Rough figures, taken from calculations and perturbed at random

monoclinic HfO$_2$, migration of the tantalum interstitial, q=+2, unpaired electrons: 1
functional: approximate r2SCAN meta-GGA
migration barrier (along [1 0 1]): 2.33 eV